README: all listed values are machine-learned estimates of what the stated method would give and should not be cited as calculations or measurements. Some random noise has been added.

Here the interfacial segregation energy (energy at the preferred interface site, taking the semiconductor interior as zero) for one iron atom in an interstitial position at the interface of Si (110) with an overlayer of ZrC (remark: an idealized interface) is given by estimated DFT (r2SCAN) as -1.6 eV.
When the Rh (111)/PtSi (011) (MnP structure) interface after the addition of 3.9 fluorine atoms per square nanometre (remark: this method has passed no lab check, and failed one on pairs that react) is treated with estimated r2SCAN+rVV10, the relaxed separation energy per unit area is about 1.4 J/m2.
Within estimated DFT (r2SCAN), the separation energy per unit area (after relaxation, impurity kept on the side that minimizes the energy) for a film of W (110) on ZrC (110) (rock salt structure) with 8.0 atoms of oxygen per square nanometre at the interface (remark: not checked against measurements) comes to about 2.3 J/m2.
For In (101) deposited over a sheet density of 1.1e15 fluorine atoms per cm² on Ta2C (0001) (anti-CdI2 structure) (remark: not checked against measurements), the estimated DFT (r2SCAN) work of separation (relaxed separated slabs minus the joined interface, per unit area, with the impurity on its preferred side) is 0.4 J/m2.
Estimated DFT (r2SCAN) puts the best-site segregation energy (interface minus semiconductor interior) for a single silver interstitial in the interfacial region of TaN (rock salt)/Si (111) (remark: an idealized interface) at about -1.0 eV.
The estimated DFT (r2SCAN) prediction for the interfacial segregation energy (energy at the preferred interface site, taking the semiconductor interior as zero) of the Ni3Ge (Cu3Au type)/Ge (110) interface with substitutional gallium (remark: an idealized interface) is -0.6 eV.
According to estimated DFT (r2SCAN), the segregation energy (negative when the best interface site is more stable than a site inside the semiconductor) for zinc at a site normally held by Si at the boundary between SiGe (100) and a film of Na (remark: an idealized interface) equals about -0.7 eV.
For Pd_In-Mn_i in zinc-blende InP (F-43m, No. 216), estimated hybrid DFT (HSE06) gives the E_bind for neutral pair from neutral constituents (positive means attraction) as 1.60 eV.
The value we adopt for the estimated hybrid DFT (HSE06) complex binding energy (neutral pair from neutral constituents, positive means attraction) of Ni on W's site next to interstitial N in 2H-WS2 (P63/mmc) is 1.21 eV.
The estimated r2SCAN+rVV10 work of separation (relaxed separated slabs minus the joined interface, per unit area, with the impurity on its preferred side) for Pd (001) on RuO2 (101) (rutile structure) with carbon at 2.7 atoms per nm² between them (remark: this method has passed no lab check, and failed one on pairs that react) is 1.7 J/m2.
With estimated hybrid DFT (HSE06), the binding energy of the complex for neutral pair from neutral constituents (> 0 is attractive) for Al on Ge's site next to interstitial Ru in diamond-cubic Ge (Fd-3m) is 1.26 eV.
